# Learned estimates of DFT results for materials that may not exist (not simulated directly)

Cs8KCd6AgF24 in C2/c; ML-DFT (r2SCAN); predicted E_gap: 0.7 eV
Zn0.6875Cd0.3125Se/Al0.375Ga0.625As0.375P0.625 on Zn0.75Cd0.25Se(001); ML-HSE06+SOC (remark: this method failed a lab check); valence band offset (first layer relative to the second layer): -0.6 eV